Fm-3m Al(110) on R-3m B(10-11) by ML-r2SCAN+rVV10 with HSE06 band edges (remark: this method failed a lab check) → Schottky barrier height for electrons 1.34 eV
Pm-3m PdCu3(100) on I4mm BaSrTi2O6(110) [perovskite (100)] by ML-r2SCAN+rVV10 with HSE06 band edges (remark: this method failed a lab check) → Schottky barrier height for electrons 0.24 eV
F-43m NiMnSb(100) on P-3m1 La2O2S(0001) by ML-r2SCAN+rVV10 with HSE06 band edges (remark: this method failed a lab check) → Schottky barrier height for electrons 1.28 eV
CdTe(110) (F-43m) with a PdTe2(0001) (P-3m1) overlayer by ML-r2SCAN+rVV10 with HSE06 band edges (remark: this method failed a lab check) → Schottky barrier height for electrons 0.59 eV
Cs2P3(111) (Fmmm) with an Au(111) (Fm-3m) overlayer, coincidence cell 2 by ML-r2SCAN+rVV10 with HSE06 band edges (remark: this method failed a lab check) → Schottky barrier height for electrons 1.04 eV
Pmmn Cu3Sn(001) on Fm-3m Cd2C(111), fit 2 by ML-r2SCAN+rVV10 with HSE06 band edges (remark: this method failed a lab check) → Schottky barrier height for electrons 0.15 eV
Fd-3m LaRh2(110) on I-42m Ag2BaGeS4(100) by ML-r2SCAN+rVV10 with HSE06 band edges (remark: this method failed a lab check) → Schottky barrier height for electrons 0.93 eV
InTaO4(010) (P2/c) with a FeCo(110) (Pm-3m) overlayer by ML-r2SCAN+rVV10 with HSE06 band edges (remark: this method failed a lab check) → Schottky barrier height for electrons 1.49 eV
ZrO2(110) (Pca21) with a ScNi2(110) (Fd-3m) overlayer, coincidence cell 3 by ML-r2SCAN+rVV10 with HSE06 band edges (remark: this method failed a lab check) → Schottky barrier height for electrons 1.31 eV
Pm-3m ScPd3(111) on Pnnm RuSb2(010) by ML-r2SCAN+rVV10 with HSE06 band edges (remark: this method failed a lab check) → Schottky barrier height for electrons -0.10 eV
R-3m As(0001) on I-42d GeO2(101) by ML-r2SCAN+rVV10 with HSE06 band edges (remark: this method failed a lab check) → Schottky barrier height for electrons 1.42 eV
AlF3(01-12) (R-3c) with a HfSi(001) (Pnma) overlayer by ML-r2SCAN+rVV10 with HSE06 band edges (remark: this method failed a lab check) → Schottky barrier height for electrons 2.37 eV
ScTaO4(110) (P2/c) with a CuTe(001) (Pmmn) overlayer, coincidence cell 2 by ML-r2SCAN+rVV10 with HSE06 band edges (remark: this method failed a lab check) → Schottky barrier height for electrons 2.76 eV
MgSiAs2(110) (I-42d) with a Cu(100) (Fm-3m) overlayer by ML-r2SCAN+rVV10 with HSE06 band edges (remark: this method failed a lab check) → Schottky barrier height for electrons 0.71 eV
LaAlO3(110) (Pm-3m) with an Au(110) (Fm-3m) overlayer by ML-r2SCAN+rVV10 with HSE06 band edges (remark: this method failed a lab check) → Schottky barrier height for electrons 1.89 eV
ScAl3C3(10-10) (P63/mmc) with a TaN(10-10) (P-62m) overlayer by ML-r2SCAN+rVV10 with HSE06 band edges (remark: this method failed a lab check) → Schottky barrier height for electrons 0.24 eV
NdScO3(001) (Pnma) with an Ag2F(01-11) (P-3m1) overlayer by ML-r2SCAN+rVV10 with HSE06 band edges (remark: this method failed a lab check; 4f levels left out) → Schottky barrier height for electrons 4.03 eV
C2/m CuAl(001) on P42/mnm MgF2(100) by ML-r2SCAN+rVV10 with HSE06 band edges (remark: this method failed a lab check) → Schottky barrier height for electrons 2.27 eV
InGaZnO4(11-20) (R3m) with a CuAl2(211) (I4/mcm) overlayer by ML-r2SCAN+rVV10 with HSE06 band edges (remark: this method failed a lab check) → Schottky barrier height for electrons -0.17 eV
NaMgAs(001) (P4/nmm) with a Sc2C(01-11) (P-3m1) overlayer by ML-r2SCAN+rVV10 with HSE06 band edges (remark: this method failed a lab check) → Schottky barrier height for electrons 0.03 eV
P63/mmc Er(0001) on P41212 MgAs4(100) by ML-r2SCAN+rVV10 with HSE06 band edges (remark: this method failed a lab check; 4f levels left out) → Schottky barrier height for electrons 0.70 eV
Sr3Ti2O7(001) (I4/mmm) with a CoSi2(110) (Fm-3m) overlayer by ML-r2SCAN+rVV10 with HSE06 band edges (remark: this method failed a lab check) → Schottky barrier height for electrons 0.46 eV
Pm-3m BaMoO3(100) on F-43m ScPdSb(100) by ML-r2SCAN+rVV10 with HSE06 band edges (remark: this method failed a lab check) → Schottky barrier height for electrons 0.58 eV
BaSiO3(001) (P212121) with a Cu(111) (Fm-3m) overlayer by ML-r2SCAN+rVV10 with HSE06 band edges (remark: this method failed a lab check) → Schottky barrier height for electrons 2.59 eV
Pb3O4(100) (Pbam) with an YSi(010) (Cmcm) overlayer by ML-r2SCAN+rVV10 with HSE06 band edges (remark: this method failed a lab check) → Schottky barrier height for electrons -0.02 eV
Gd2O3(110) (Ia-3) with a ScNi2(100) (Fd-3m) overlayer by ML-r2SCAN+rVV10 with HSE06 band edges (remark: this method failed a lab check; 4f levels left out) → Schottky barrier height for electrons 1.13 eV
LaAlO3(100) (Pm-3m) with an AuSn(10-11) (P63/mmc) overlayer, coincidence cell 2 by ML-r2SCAN+rVV10 with HSE06 band edges (remark: this method failed a lab check) → Schottky barrier height for electrons 1.51 eV
Ba2ZnN2(001) (I4/mmm) with a MnPt(001) (P4/mmm) overlayer by ML-r2SCAN+rVV10 with HSE06 band edges (remark: this method failed a lab check) → Schottky barrier height for electrons 0.54 eV
Pm-3m ScAl3(111) on Pnma YF3(010) by ML-r2SCAN+rVV10 with HSE06 band edges (remark: this method failed a lab check) → Schottky barrier height for electrons 3.13 eV
RbF(100) (Fm-3m) with an Al(111) (Fm-3m) overlayer, coincidence cell 2 by ML-r2SCAN+rVV10 with HSE06 band edges (remark: this method failed a lab check) → Schottky barrier height for electrons 1.98 eV
P6/mmm LaCu2(10-11) on Fddd Sc2Se3(001) by ML-r2SCAN+rVV10 with HSE06 band edges (remark: this method failed a lab check) → Schottky barrier height for electrons 0.13 eV
MgO(100) (Fm-3m) with a Pt(111) (Fm-3m) overlayer by ML-r2SCAN+rVV10 with HSE06 band edges (remark: this method failed a lab check) → Schottky barrier height for electrons 4.32 eV